crystal  space group  system  functional  remark  result
Sc₂CoH₄  Cmcm  -  ML-r2SCAN meta-GGA  -  transverse acoustic velocity 4.2 km s⁻¹
MgCO₃·5H₂O  P-1  -  ML-r²SCAN+SOC  -  VB spin splitting 0.0 meV
Ba₃CoCd₂O₉  C2/m  -  ML-r²SCAN+U  -  Poisson's coefficient ν 0.31
Ca₂BiVO₆  Cmc2₁  substitutional Po on the Bi site (Po_{Bi}), at the allowed chemical potentials that minimize its formation energy  ML-r²SCAN with HSE06 band edges  further charges may be stable  formation energy at the VBM for charge state -1 4.0 eV